compound & functional & remark & predicted band gap energy by the Tauc method [eV] \\
\hline
melt-quenched amorphous SbSeS (atomic ratio Sb:Se:S = 33:34:33) & ML-r2SCAN with HSE06's shift & a learned potential made the glass; this method failed a lab check & 1.30 \\
Hf$_{0.3}$Sb$_{0.24}$Te$_{0.26}$S$_{0.2}$ glass & ML-r2SCAN with HSE06's shift & a learned potential made the glass; this method failed a lab check & 1.36 \\